Output of a DFT surrogate

* La3ZnGaPtAu (space group Pnma): ML-r²SCAN plasma energy 2.5 eV
* tetragonal ordered ScMg0.2Zn0.8 (space group P4/mmm): ML-r²SCAN plasma energy 3.5 eV
* Fe2Au4ZnGe (space group R-3m): ML-r²SCAN plasma energy 5.0 eV
* MgZr2Ga3Ni6 (space group Fm-3m): ML-r²SCAN plasma energy 4.1 eV
* Y4NiIr2Zn (space group R-3m): ML-r²SCAN plasma energy 4.5 eV
* Y9Zn6Ga3Ag2Rh3Au4 (space group Pm): ML-r²SCAN plasma energy 3.1 eV
* cubic MnAg7 (space group Fm-3m): ML-r²SCAN plasma energy 6.4 eV
* tetragonal Sr2Rh3IrSi4 (space group P-4m2): ML-r²SCAN plasma energy 3.9 eV
* hexagonal Zr6AlTe2 (space group P-62m): ML-r²SCAN plasma energy 2.0 eV
* orthorhombic Zr2AgAl (space group Pmmm): ML-r²SCAN plasma energy 4.4 eV
* tetragonal Ga10ReMoPd6Rh6 (space group P4/mmm): ML-r²SCAN plasma energy 3.5 eV
* Cu5Al6 (space group Immm): ML-r2SCAN, from the Fermi surface average plasma frequency 6.0 eV
* tetragonal LiRhPdSb (space group P4/nmm): ML-r²SCAN plasma energy 5.0 eV
* tetragonal Hf2MnRh9 (space group P4/mmm): ML-r²SCAN plasma energy 4.4 eV
* tetragonal La2Pt4GaSb3 (space group P4mm): ML-r²SCAN plasma energy 4.1 eV
* hexagonal GdTl14Rh9 (space group P6_3/mmc): ML-r²SCAN plasma energy 2.7 eV
* Ti2NiAs (space group P21/m): ML-r²SCAN plasma energy 2.8 eV
* hexagonal Ba2Hf2Mg21Ag7 (space group P6_3/m): ML-r²SCAN plasma energy 2.7 eV
* monoclinic Sc2Rh3Si5 (space group C2/c): ML-r²SCAN plasma energy 2.2 eV
* tetragonal CeCu2W2O4Se2 (space group I4/mmm): ML-r2SCAN+rVV10 plasma energy 2.0 eV
* BaTa6Re4As4 (space group P4/mmm): ML-r2SCAN+rVV10 plasma energy 2.9 eV
* Ta5Nb3C4 (space group P3m1): ML-r2SCAN, from the Fermi surface average plasma frequency 3.2 eV
* rhombohedral Sc3Pt4 (space group R-3): ML-r²SCAN plasma energy 3.1 eV
* Sr2YN2 (space group R-3m): ML-r2SCAN, from the Fermi surface average plasma frequency 2.6 eV